{"formula": "In0.4375Ga0.5625As/AlN on InP(001)", "xc": "ML-HSE06 + spin-orbit coupling", "remark": "this method failed a lab check", "electron barrier from the first layer into the second [eV]": 1.43}
{"formula": "WMg3N4", "sg": "I-43m, #217", "case": "copper in an interstitial position", "xc": "an ML model of the study of a defect (r2SCAN, against HSE06's band edges)", "remark": "further charges may be stable", "defect's formation energy in mid-gap, under the growth that favours it [eV]": 3.78}